Predictions of a model fitted to DFT for possibly hypothetical materials:

Calculations on SnSr$_2$Ca$_2$Te$_2$ (I$\bar{4}$, no. 82) with ML-r2SCAN+rVV10 yield a bulk modulus of 34.6 GPa.
With ML-DFT (r2SCAN), we obtain for GaFeV$_4$C$_2$ (P$\bar{6}$m2, no. 187) a plasma frequency of 2.60 eV.
With ML-DFT (r2SCAN), we obtain for Mg$_3$(BO$_3$)$_2$ (trimagnesium diborate) (P$\bar{1}$, no. 2) a static dielectric constant of 7.6.
Calculations on Co$_2$HfO$_3$Cl$_2$ (P2$_1$/m, no. 11) (temperature: 300 K) with ML-r2SCAN+U+rVV10 yield an isotopically pure lattice thermal conductivity of 4.4 W/(m K).
Calculations on Y$_2$Fe$_2$Co$_6$Si$_4$Ru$_3$(110) surface (P$\bar{4}$m2, no. 115) with ML-DFT (r2SCAN) yield a surface energy of 2.17 J/m².
Calculations on amorphous Zn$_{33.5}$P$_{9.4}$O$_{57.1}$ with ML-r2SCAN+rVV10 (remark: a learned potential made the glass) yield a formation energy of -1.93 eV/atom.
With ML-DFT (r2SCAN), we obtain for Te in Co at 650 K a free energy of segregation to grain boundaries of -0.85 eV.
With ML-hybrid DFT (HSE06), we obtain for Ag$_2$V$_2$SrRaO$_8$ (P3m1, no. 156) a predicted band gap of 4.35 eV.
Calculations on CdBa$_2$S$_5$(10$\bar{2}$) surface (P2$_1$/m, no. 11) with ML-DFT (r2SCAN) yield a surface energy of 0.37 J/m².
With an ML model of a learned potential, we obtain for amorphous Si$_{23.1}$La$_{7.1}$Ta$_{3.7}$O$_{66.1}$ a density of 3.67 g/cm³.
Calculations on As$_2$OS$_2$ (P1, no. 1) with ML-r2SCAN+rVV10, averaged at 300 K yield a mean hole mass of 1.25 mₑ.
With ML-DFT (r2SCAN), we obtain for a neutral yttrium vacancy in OsYGeSi$_2$ (Cc, no. 9) (μ_Y at the Y-rich limit) a formation energy of 4.48 eV.